Calculated results with some random noise added

β-Si3N4, (P_Si + P_Si) complex by approximate DFT-HSE06 (remark: some electrons of P_Si–P_Si(-4) may be the host's own; P_Si–P_Si(-4) may not be converged; some electrons of P_Si(-3) may be the host's own) → binding energy (P_Si′′′ + P_Si′ ⇌ (P_Si-P_Si)′′′′, positive = bound) -0.05 eV
zinc-blende AlAs in F-43m, Be on Al's site next to a vacancy of Al by approximate DFT-HSE06 (remark: Be_Al–v_Al can rearrange into a lower defect; v_Al can rearrange into a lower defect) → binding energy (Be_Al′ + V_Al′ ⇌ (Be_Al-V_Al)′′, positive = bound) -0.43 eV
4H-SiC in P6_3mc, #186, (N_C + Si_C) complex by approximate DFT-HSE06 → binding energy (N_C• + Si_C× ⇌ (N_C-Si_C)•, positive = bound) 0.16 eV
monoclinic Ga2O3, (Li_Ga + V_O) complex by approximate DFT-HSE06 → binding energy (neutral pair from neutral constituents, positive = bound) 4.54 eV
wurtzite GaN in P6_3mc, #186, (Sn_Ga + V_N) complex by approximate DFT-HSE06 → binding energy (Sn_Ga• + V_N′ ⇌ (Sn_Ga-V_N)×, positive = bound) 1.6 eV
2H-MoS2 in P6_3/mmc, #194, (W_Mo + V_S) complex by approximate DFT-HSE06 → binding energy (W_Mo× + V_S′ ⇌ (W_Mo-V_S)′, positive = bound) -0.39 eV
monoclinic HfO2 in P21/c, N on O's site next to Y on Hf's site by approximate DFT-HSE06 (remark: the host may rearrange around N_O–Y_Hf(+1)) → binding energy (N_O•• + Y_Hf′ ⇌ (N_O-Y_Hf)•, positive = bound) 0.44 eV
m-ZrO2, (La_Zr + V_O) complex by approximate DFT-HSE06 → binding energy (La_Zr′ + V_O× ⇌ (La_Zr-V_O)′, positive = bound) 0.26 eV
InGaZnO4 in P2/m, #10, (Sn_In + V_Ga) complex, modeled as an ordered alloy by approximate DFT-HSE06 (remark: Sn_In–v_Ga(+2) can rearrange into a lower defect; the host may rearrange around Sn_In–v_Ga(+2); the host may rearrange around v_Ga(0); v_Ga can rearrange into a lower defect) → binding energy (Sn_In• + V_Ga× + h⁺ ⇌ (Sn_In-V_Ga)••, positive = bound) 0.28 eV
bixbyite In2O3, (O_i + O_i) complex by approximate DFT-HSE06 → binding energy (neutral pair from neutral constituents, positive = bound) -0.01 eV
diamond-cubic Ge, (Al_Ge + C_Ge) complex by approximate DFT-HSE06 → binding energy (p-type limit, E_F = E_v, positive = bound) 0.89 eV
rutile (TiO2), (F_O + Nb_Ti) complex by approximate DFT-HSE06 (remark: sensitive to the host's soft mode) → binding energy (F_O• + Nb_Ti• ⇌ (F_O-Nb_Ti)••, positive = bound) -0.19 eV
HfZrO4 in Pc, Al on Hf's site next to interstitial H, an ordered alloy by approximate DFT-HSE06 → binding energy (neutral pair from neutral constituents, positive = bound) 5.28 eV
wurtzite BeO in P63mc, F on O's site next to Li on Be's site by approximate DFT-HSE06 → binding energy (F_O• + Li_Be× ⇌ (F_O-Li_Be)•, positive = bound) 0.76 eV
h-BN in P6_3/mmc, #194, (Si_B + V_N) complex by approximate DFT-HSE06 → binding energy (Si_B• + V_N• ⇌ (Si_B-V_N)••, positive = bound) 0.34 eV
cuprite (Cu2O), (H_i + H_i) complex by approximate DFT-HSE06 → binding energy (H_i× + H_i• ⇌ (H_i-H_i)•, positive = bound) 0.75 eV
Si-I, (Au_Si + P_Si) complex by approximate DFT-HSE06 → binding energy (neutral pair from neutral constituents, positive = bound) 1.34 eV
3C-GaP, (Mg_Ga + Si_Ga) complex by approximate DFT-HSE06 → binding energy (Mg_Ga′ + Si_Ga• ⇌ (Mg_Ga-Si_Ga)×, positive = bound) -0.13 eV
rhombohedral LaAlO3 in R-3c, #167, (Hf_Al + N_O) complex by approximate DFT-HSE06 → binding energy (neutral pair from neutral constituents, positive = bound) 3.71 eV
α-quartz SiO2, (B_Si + Na_i) complex by approximate DFT-HSE06 → binding energy (B_Si× + Na_i• ⇌ (B_Si-Na_i)•, positive = bound) 0.47 eV
zincblende GaAs, (As_Ga + V_Ga) complex by approximate DFT-HSE06 (remark: As_Ga–v_Ga(+1) can rearrange into a lower defect; As_Ga–v_Ga can rearrange into a lower defect; v_Ga can rearrange into a lower defect) → binding energy (As_Ga•• + V_Ga′ ⇌ (As_Ga-V_Ga)•, positive = bound) 0.84 eV
hexagonal La2O3, (Hf_La + Sr_La) complex by approximate DFT-HSE06 → binding energy (n-type limit, E_F = E_c, positive = bound) 0.18 eV
zircon-type HfSiO4, (P_Si + P_Si) complex by approximate DFT-HSE06 (remark: some electrons of P_Si–P_Si(-6) may be the host's own; P_Si–P_Si(-6) may not be converged; the host may rearrange around P_Si–P_Si(-6); some electrons of P_Si(-5) may be the host's own; P_Si(-5) may not be converged) → binding energy (n-type limit, E_F = E_c, positive = bound) -2.44 eV
zinc-blende CdTe in F-43m, As on Te's site next to As on Te's site by approximate DFT-HSE06 (remark: the host may rearrange around As_Te–As_Te(0)) → binding energy (neutral pair from neutral constituents, positive = bound) -0.22 eV